Surrogate-model predictions

## 4H-SiC, As–S complex (AsSi–SSi)
ML-predicted HSE06 results
remark: shallow levels aren't counted
transition level above valence band (+2/+1): 1.68 eV

## monoclinic ZrO2 (P21/c), Nb on Zr's site next to Te on O's site
ML-predicted HSE06 results
remark: shallow levels aren't counted
transition level above valence band (+1/0): 3.72 eV

## beta-Ga2O3 (C2/m), interstitial Be next to interstitial Ga
ML-HSE06 results
remark: shallow levels aren't counted
transition level above valence band (+5/+3): 2.87 eV

## ordered Hf0.5Zr0.5O2 (Pc), Li–Zn complex (LiZr–ZnZr), atomically ordered alloy
ML-predicted HSE06 results
remark: shallow levels aren't counted
transition level above valence band (-3/-5): 2.18 eV

## monoclinic HfO2 (P21/c), Sc–Te complex (ScHf–TeO)
ML-predicted HSE06 results
remark: shallow levels aren't counted
transition level above valence band (+7/+5): 0.55 eV

## hexagonal La2O3 (P-3m1), Na on La's site next to interstitial Li
ML-HSE06 results
remark: shallow levels aren't counted
transition level above valence band (+1/-1): 0.99 eV

## θ-Al2O3 (C2/m), W–K complex (W_Al–K_i)
surrogate HSE06 results
remark: shallow levels aren't counted
transition level above valence band (0/-1): 5.74 eV

## 2H-AlN, K–O complex (K_i–O_i)
ML-HSE06 results
remark: shallow levels aren't counted
transition level above valence band (+1/-1): 2.58 eV